{"formula": "monolayer ZrNCl/Ir(110) interface", "xc": "ML-r2SCAN+rVV10 with HSE06 band edges", "remark": "this method failed a lab check", "electron barrier height [eV]": 0.12}
{"formula": "monolayer BiOI/NiSi2(111) interface", "xc": "ML-r2SCAN+rVV10 with HSE06 band edges", "remark": "this method failed a lab check", "electron barrier height [eV]": -0.25}
{"formula": "monolayer MoSSe (Se side down)/Sb(01-12) interface", "xc": "ML-r2SCAN+rVV10 with HSE06 band edges", "remark": "this method failed a lab check", "electron barrier height [eV]": 0.71}
{"formula": "monolayer MoSi2N4 on Ir(110)", "xc": "ML-r2SCAN+rVV10 with HSE06 band edges", "remark": "this method failed a lab check", "electron barrier height [eV]": 0.28}
{"formula": "monolayer MoSe2/VTe2 interface", "xc": "ML-r2SCAN+rVV10 with HSE06 band edges", "remark": "this method failed a lab check", "electron barrier height [eV]": 1.03}
{"formula": "monolayer GaSe/Ru(0001) interface", "xc": "ML-r2SCAN+rVV10 with HSE06 band edges", "remark": "this method failed a lab check", "electron barrier height [eV]": 0.90}
{"formula": "monolayer h-BN/HfN(100) interface", "xc": "ML-r2SCAN+rVV10 with HSE06 band edges", "remark": "this method failed a lab check", "electron barrier height [eV]": 0.75}
{"formula": "monolayer InSe on Cd(0001)", "xc": "ML-r2SCAN+rVV10 with HSE06 band edges", "remark": "this method failed a lab check", "electron barrier height [eV]": 0.05}